Crystal	Symmetry	System	Theory	Remark	Result
As1 Hg1 Ni6 Sb7 Sr3	No. 12	-	ML-r2SCAN+rVV10	-	plasma energy ħω_p 3.36 eV
Ca1 Ga2 Se4	No. 70	-	ML-r²SCAN	-	enthalpy of formation -1.19 eV atom⁻¹
Hf1 Na2 O6 Te1	No. 146	yttrium substituting for tellurium	an ML model of the study of a defect (r2SCAN, against HSE06's band edges, with one trapped carrier's self-interaction removed)	further charges may be stable	E_form (mid-gap Fermi level, growth conditions favoring the defect) 3.76 eV
Ca1 Cl6 Re1	No. 148	-	ML-r2SCAN+rVV10	-	electron band mass 5.2 m₀